Surrogate-model predictions for real and hypothetical materials

When Zr in Mo at 650 K is calculated with ML-r2SCAN meta-GGA, the free energy of segregation to grain boundaries is -0.61 eV. We ran ML-r2SCAN meta-GGA on chlorine in aluminum at 650 K and found that its free energy of segregation to grain boundaries is -1.41 eV. When hydrogen in copper at 800 K is calculated with ML-r2SCAN meta-GGA, the free energy of segregation to grain boundaries is -0.20 eV. We ran ML-r2SCAN meta-GGA on Be in Pt at 750 K and found that its free energy of segregation to grain boundaries is -0.37 eV. When Zr in Ni at 850 K is calculated with ML-r2SCAN meta-GGA, the free energy of segregation to grain boundaries is -1.11 eV. When osmium in tungsten at 900 K is calculated with ML-r2SCAN meta-GGA, the free energy of segregation to grain boundaries is -1.19 eV. When vanadium in ruthenium at 600 K is calculated with ML-r2SCAN meta-GGA, the free energy of segregation to grain boundaries is -0.18 eV. When chromium in molybdenum at 500 K is calculated with ML-r2SCAN meta-GGA, the free energy of segregation to grain boundaries is -0.43 eV. When technetium in aluminum at 550 K is calculated with ML-r2SCAN meta-GGA, the free energy of segregation to grain boundaries is -0.28 eV. When calcium in iridium at 400 K is calculated with ML-r2SCAN meta-GGA, the free energy of segregation to grain boundaries is -1.55 eV. When oxygen in molybdenum at 800 K is calculated with ML-r2SCAN meta-GGA, the free energy of segregation to grain boundaries is -2.64 eV. When Cd in Rh at 850 K is calculated with ML-r2SCAN meta-GGA, the free energy of segregation to grain boundaries is -0.58 eV. When arsenic in platinum at 600 K is calculated with ML-r2SCAN meta-GGA, the free energy of segregation to grain boundaries is -0.71 eV. We ran ML-r2SCAN meta-GGA on La in Ir at 650 K and found that its free energy of segregation to grain boundaries is -2.20 eV. We ran ML-r2SCAN meta-GGA on antimony in silver at 550 K and found that its free energy of segregation to grain boundaries is -0.17 eV. When fluorine in gold at 500 K is calculated with ML-r2SCAN meta-GGA, the free energy of segregation to grain boundaries is -0.47 eV.